Surrogate-model predictions

estimated r2SCAN+rVV10 predicts that Ni3Ge(110) grown on GaF3(10-14) (remark: this method failed a lab check: work of separation) has a work of separation of 1.2 J/m². estimated r2SCAN+rVV10 gives Pd2Si(10-10) grown on AlInP2(100) [zincblende (110)] (remark: this method failed a lab check: work of separation) a work of separation of 1.92 J/m². estimated r2SCAN+rVV10 predicts that the LaScO3(100)–Ir(001) interface (remark: this method failed a lab check: a work of adhesion's change between two substrates) has a work of separation of 2.09 J/m². estimated r2SCAN+rVV10 gives BaZrO3(110) grown on InTaO4(110) a work of separation of 1.94 J/m².